{"formula": "BaGeV₂O₈", "sg": "C2/m", "xc": "ML-r²SCAN0", "remark": "without LO-TO splitting", "top zone-centre optical mode [1/cm]": 1019}
{"formula": "Zn₃Se₂Te", "sg": "Cc", "case": "Fe replacing Zn", "xc": "ML-HSE06", "remark": "further charges may be stable", "charge-state transition level (1+/0) referenced to the VBM [eV]": 0.19}
{"formula": "amorphous Ge₀.₆₂Sr₀.₃₈O₁.₆₂", "xc": "an ML model of a learned potential", "mass density (ρ) [g cm⁻³]": 3.99}
{"formula": "Rb₂O (110) [Fm3̄m]/BaSnO₃ (110) [Pm3̄m] junction", "xc": "ML-r²SCAN+rVV10 with HSE06 band edges", "valence-band edge of Rb₂O above that of BaSnO₃ [eV]": 2.36}
{"formula": "AlInP₂ (100) [P4̄m2] [zincblende (110)]/RuSb₂ (110) [Pnnm] junction", "xc": "ML-r²SCAN+rVV10 with HSE06 band edges", "valence-band edge of AlInP₂ above that of RuSb₂ [eV]": -0.39}
{"formula": "In0.125Al0.875As/Ge on GaAs(001)", "xc": "ML-HSE06 + spin-orbit coupling", "remark": "this method failed a lab check", "valence-band edge of In₀.₁₂₅Al₀.₈₇₅As above that of Ge [eV]": -1.06}
{"formula": "CdYRbS₃", "sg": "Cmcm", "xc": "ML-r²SCAN and r²SCAN+rVV10", "ε_s": 11.1}
{"formula": "Ce6MgNb6Sn4Os16Pt3", "sg": "Pm-3m", "xc": "ML-r²SCAN+rVV10", "bulk modulus K [GPa]": 216}
{"formula": "Au₂MgSr₃", "sg": "Cmcm", "xc": "ML-r²SCAN+rVV10", "modulus of rigidity [GPa]": 12.7}
{"formula": "amorphous Ge25Ga8Te67", "xc": "ML-r²SCAN+D3", "remark": "a learned potential made the glass", "energy of formation [eV atom⁻¹]": 0.00}
{"formula": "amorphous Y91Sc9 oxide", "xc": "ML-r²SCAN with HSE06's shift", "remark": "a learned potential made the glass; this method failed a lab check", "predicted Tauc-plot optical bandgap [eV]": 5.22}
{"formula": "TaTlRb₂Se₄(101) surface", "sg": "I4̄2m", "xc": "ML-r²SCAN+rVV10", "ionization potential [eV]": 4.68}